Surrogate-model predictions for materials that may not exist (not simulated directly):

Crystal & Symmetry & System & Functional & Ionization energy [eV] \\
\hline
Co1 F4 Li1 (010) & P2$_1$/c, no. 14 & from the bulk band edges & ML-r2SCAN+U & 9.7 \\